Machine-learning estimates, not calculations

estimated r2SCAN+rVV10 predicts that ruthenium (0001)/yttrium fluoride (111) (remark: this method failed a lab check: a work of adhesion's change between two substrates) has a work of separation of 0.71 J/m². estimated r2SCAN+rVV10 gives R-3m Th3N4(0001) on Fddd BaAu2P4(011) a work of separation of 1.27 J/m². estimated r2SCAN+rVV10 predicts that hexagonal vanadium diboride (10-12) on a hexagonal vanadium aluminum carbide (0001) substrate has a work of separation of 4.79 J/m². estimated r2SCAN+rVV10 gives hexagonal Ru7B3 (10-10) on a trigonal tantalum hemicarbide (01-11) substrate a work of separation of 5.2 J/m². estimated r2SCAN+rVV10 gives tetragonal tin dioxide (110) on a rhombohedral magnesium cyanamide (01-12) substrate a work of separation of 0.67 J/m². estimated r2SCAN+rVV10 gives trigonal lanthanum oxide (0001) on a titanium dioxide (101) [I4_1/amd] substrate a work of separation of 1.49 J/m². estimated r2SCAN+rVV10 gives tetragonal tungsten disilicide (001) on a cubic LaZn (100) substrate a work of separation of 3.34 J/m². estimated r2SCAN+rVV10 predicts that iridium (001)/Ta-terminated Ta2AlC (0001) (remark: this method has passed no lab check, and failed one on pairs that react) has a work of separation of 7.14 J/m². estimated r2SCAN+rVV10 predicts that cubic cesium hexachlorostannate (111) on an orthorhombic Ag2GeS3 (100) substrate has a work of separation of 0.24 J/m². estimated r2SCAN+rVV10 gives cubic argon (100) on an orthorhombic germanium selenide (001) substrate a work of separation of 0.15 J/m². estimated r2SCAN+rVV10 gives B2 TbZn (110) on a tetragonal copper indium diselenide (110) substrate (remark: this method failed a lab check: work of separation) a work of separation of 1.74 J/m². estimated r2SCAN+rVV10 predicts that monoclinic molybdenum ditelluride (001) on an orthorhombic CaAg (010) substrate has a work of separation of 1.09 J/m².